# Learned estimates of DFT results

KLiAl2Si2Te8 in P1 | ML-r2SCAN + SOC | r2SCAN band gap with spin-orbit coupling: 1.71 eV
CsK2Al2In3Cl12 in Pm | ML-r2SCAN + SOC | r2SCAN band gap with spin-orbit coupling: 3.38 eV
C9H12BNO4 in P21 | ML-r2SCAN + SOC | r2SCAN band gap with spin-orbit coupling: 4.03 eV
Tl3CoZn2F9 in P-3m1 | ML-r2SCAN + SOC | r2SCAN band gap with spin-orbit coupling: 2.89 eV
B2F4 in P21/c | ML-r2SCAN + SOC | r2SCAN band gap with spin-orbit coupling: 5.29 eV
Sr2GaAlSe5 in Cmc21 | ML-r2SCAN + SOC | r2SCAN band gap with spin-orbit coupling: 1.71 eV
K2TiInCl6 in P-1 | ML-r2SCAN + SOC | r2SCAN band gap with spin-orbit coupling: 1.13 eV
Tl2YNpH8 in Fmm2 | ML-r2SCAN + SOC | r2SCAN band gap with spin-orbit coupling: 0.67 eV
LiCoC4O4 in I-4 | ML-r2SCAN + SOC | r2SCAN band gap with spin-orbit coupling: 4.10 eV
Cs2RbSiF7 in Cmmm | ML-r2SCAN + SOC | r2SCAN band gap with spin-orbit coupling: 7.03 eV
Tl2SrCaCl6 in R3 | ML-r2SCAN + SOC | r2SCAN band gap with spin-orbit coupling: 4.46 eV
HSr2B5O10 in P21/m | ML-r2SCAN + SOC | r2SCAN band gap with spin-orbit coupling: 5.72 eV
Cs2TiI2F4 in P-1 | ML-r2SCAN + SOC | r2SCAN band gap with spin-orbit coupling: 2.05 eV
AlPSeS3 in P1 | ML-r2SCAN + SOC | r2SCAN band gap with spin-orbit coupling: 2.38 eV
SiAs2S6 in P21/c | ML-r2SCAN + SOC | r2SCAN band gap with spin-orbit coupling: 2.11 eV
CsK3Ag2P2 in Pm | ML-r2SCAN + SOC | r2SCAN band gap with spin-orbit coupling: 1.31 eV